Surrogate-model predictions

Within ML-predicted HSE06 hybrid DFT, B on Hf's site next to S on O's site in monoclinic HfO2 (P21/c) (remark: shallow levels aren't counted) is found to have a trap level Et − Ev (+7/+5) of 0.68 eV.